Neural-network predictions (not simulated directly):

| Formula | Theory | Unrelaxed separation energy per unit area [J/m2] |
|---|---|---|
| MoS2 monolayer in contact with Td-WTe2 | ML-r²SCAN+rVV10 | 0.27 |